Formula; Space group; Theory; Intraband plasma frequency [eV]
SrCaAl2Ga4Pt8; R-3m; ML-r²SCAN; 4.69